trigonal V$_{2}$Cu$_{4}$O$_{9}$ in P$\bar{3}$c1 by ML-DFT-r2SCAN → longitudinal sound speed 6.58 km/s
Ca3PdAu3 in C2/m by ML-DFT-r2SCAN → longitudinal sound speed 3.28 km/s
Ba3Tb2Sc2Zn9As2O11 in P4/nmm by ML-DFT-r2SCAN → longitudinal sound speed 5.09 km/s
orthorhombic NbY$_{5}$Se$_{4}$ in Immm by ML-r2SCAN+rVV10 → longitudinal sound speed 4.87 km/s
orthorhombic Cu$_{4}$RhLa in Cmmm by ML-DFT-r2SCAN → longitudinal sound speed 4.75 km/s
tetragonal FrSbBrF$_{3}$ in I$\bar{4}$2m by ML-DFT-r2SCAN → longitudinal sound speed 2.25 km/s
Th5Co5Sn4Rh in Cm by ML-DFT-r2SCAN → longitudinal sound speed 3.99 km/s
Ga31SbO48 in P1 by ML-DFT-r2SCAN → longitudinal sound speed 7.04 km/s
tetragonal CrYTe in P4/nmm by ML-r2SCAN+rVV10 → longitudinal sound speed 4.14 km/s
rhombohedral Ru$_{4}$InAu$_{3}$ in R3m by ML-DFT-r2SCAN → longitudinal sound speed 4.31 km/s
Y4Fe7Si6 in Im-3m by ML-DFT-r2SCAN → longitudinal sound speed 5.94 km/s
monoclinic CaGe$_{2}$Mn$_{9}$ in C2/m by ML-DFT-r2SCAN → longitudinal sound speed 4.64 km/s